C8H8Cl2O2 [No. 14] by ML-r2SCAN with spin–orbit coupling → conduction spin splitting 0.0 meV
InTl4SbCl12 [No. 123] by ML-r2SCAN with spin–orbit coupling → conduction spin splitting 0.0 meV
Nb2HfNiO8 [No. 4] by ML-r2SCAN with spin–orbit coupling → conduction spin splitting 13.9 meV
Tl3SbS3 [No. 65] by ML-r2SCAN with spin–orbit coupling → conduction spin splitting 0.0 meV
Zn3K2S4 [No. 72] by ML-r2SCAN with spin–orbit coupling → conduction spin splitting 0.0 meV
Y5O4F7 [No. 5] by ML-r2SCAN with spin–orbit coupling → conduction spin splitting 0.1 meV
Sr2VPoO6 [C2/m] by ML-r2SCAN with spin–orbit coupling → conduction spin splitting 0.0 meV
Li2MoO7Te [No. 4] by ML-r2SCAN with spin–orbit coupling → conduction spin splitting 0.7 meV
KFrZnF4 [I4mm] by ML-r2SCAN with spin–orbit coupling → conduction spin splitting 0.0 meV
Zn12K2Te6S7 [No. 5] by ML-r2SCAN with spin–orbit coupling → conduction spin splitting 0.0 meV
BiIrS [P21/c] by ML-r2SCAN with spin–orbit coupling → conduction spin splitting 0.0 meV
Cd4Na3KF12 [No. 204] by ML-r2SCAN with spin–orbit coupling → conduction spin splitting 0.0 meV
Y7LuO12 [No. 24] by ML-r2SCAN with spin–orbit coupling → conduction spin splitting 0.0 meV
W2Bi3SbO12 [No. 1] by ML-r2SCAN with spin–orbit coupling → conduction spin splitting 131.0 meV
Ge(WO4)2 [R3] by ML-r2SCAN with spin–orbit coupling → conduction spin splitting 46.7 meV
LiSbN2 [No. 141] by ML-r2SCAN with spin–orbit coupling → conduction spin splitting 0.0 meV